Surrogate-model predictions

At the ML-r²SCAN+rVV10 level, cubic NbO(110) deposited on hexagonal Ti2InN(0001) shows a work of separation of 2.39 J/m^2. According to ML-r²SCAN+rVV10, hexagonal ZrB2(10-11) deposited on tetragonal Ba2PbO4(112) (remark: this method failed a lab check: work of separation) has a work of separation of 2.92 J/m^2. At the ML-r²SCAN+rVV10 level, monoclinic CuAl(10-1) deposited on orthorhombic Ti3B4(001) shows a work of separation of 3.08 J/m^2. At the ML-r²SCAN+rVV10 level, tetragonal FeNi(001) deposited on c-BN(110) (remark: this method failed a lab check: work of separation) shows a work of separation of 3.32 J/m^2. According to ML-r²SCAN+rVV10, Zr(0001)/Li2SiO3(100) (remark: this method failed a lab check: a work of adhesion's change between two substrates) has a work of separation of 1.05 J/m^2. According to ML-r²SCAN+rVV10, hexagonal Re(0001) deposited on tetragonal YB4(001) has a work of separation of 3.78 J/m^2. According to ML-r²SCAN+rVV10, perovskite NdRhO3(100) deposited on monoclinic LaTaO4(100) has a work of separation of 1.62 J/m^2. At the ML-r²SCAN+rVV10 level, B2 TiRe(100) deposited on MoSi2-type TaNi2(110) shows a work of separation of 5.35 J/m^2. At the ML-r²SCAN+rVV10 level, F-43m AlP(110) on P213 ZrOS(110) shows a work of separation of 1.63 J/m^2. According to ML-r²SCAN+rVV10, P4mm BaTiO3(110) on Fddd Ag2SO4(001) has a work of separation of 1.02 J/m^2. According to ML-r²SCAN+rVV10, Fm-3m Na2Se(110) on Pnna BiNbO4(110) has a work of separation of 0.99 J/m^2. According to ML-r²SCAN+rVV10, tetragonal CuAl2(110) deposited on trigonal Sc2C(01-11) has a work of separation of 2.24 J/m^2. At the ML-r²SCAN+rVV10 level, orthorhombic Ti9Se2(010) deposited on monoclinic LaVO4(001) (remark: this method failed a lab check: work of separation) shows a work of separation of 2.05 J/m^2. According to ML-r²SCAN+rVV10, WC-type ZrTe(11-20) deposited on cubic V3Ge(111) has a work of separation of 2.69 J/m^2. According to ML-r²SCAN+rVV10, cubic Pd3Sn(100) deposited on tetragonal MnAl(001) has a work of separation of 4.81 J/m^2. According to ML-r²SCAN+rVV10, CrB-type NiB(110) deposited on tetragonal PbF4(001) (remark: this method failed a lab check: work of separation) has a work of separation of 2.43 J/m^2.